a-Al2O3–CdPt interface, interfacial oxygen 4.5 nm⁻² / ML-r2SCAN (remark: a learned potential made the glass) / work per unit area to separate the interface without relaxation: 2.69 J m-2
a-ZrO2–ZrSi3 interface / ML-r2SCAN (remark: a learned potential made the glass) / work per unit area to separate the interface without relaxation: 1.78 J m-2
a-HfO2–Cd3Si interface / ML-r2SCAN (remark: a learned potential made the glass) / work per unit area to separate the interface without relaxation: 0.88 J m-2
a-HfO2–Au3Ti interface, interfacial oxygen 2 nm⁻² / ML-r2SCAN (remark: a learned potential made the glass) / work per unit area to separate the interface without relaxation: 2.96 J m-2
a-HfO2–largely disordered MgZn interface, interfacial oxygen 7 nm⁻² / ML-r2SCAN (remark: a learned potential made the glass) / work per unit area to separate the interface without relaxation: 3.92 J m-2
a-Al2O3–Mo3Ga interface / ML-r2SCAN (remark: a learned potential made the glass) / work per unit area to separate the interface without relaxation: 1.23 J m-2
a-ZrO2–Pb3Tl interface, interfacial oxygen 4.5 nm⁻² / ML-r2SCAN (remark: a learned potential made the glass) / work per unit area to separate the interface without relaxation: 2.57 J m-2
a-Al2O3–Sr3Ti interface / ML-r2SCAN (remark: a learned potential made the glass) / work per unit area to separate the interface without relaxation: 2.75 J m-2